Values estimated by a neural network for possibly hypothetical materials (not first-principles results)

Cu3Lu2(PO4)4 (P21/c); ML-DFT (r2SCAN); vib. free energy (50 K): 86.8 meV/atom
PaSbS4 (P2/m, monoclinic); ML-r2SCAN+rVV10; vib. free energy (50 K): 31.8 meV/atom
Ba2YCoO5 (P21/c, monoclinic); ML-r2SCAN+U; vib. free energy (50 K): 48.9 meV/atom
AgYSeS (Cm, monoclinic); ML-DFT (r2SCAN); vib. free energy (50 K): 25.1 meV/atom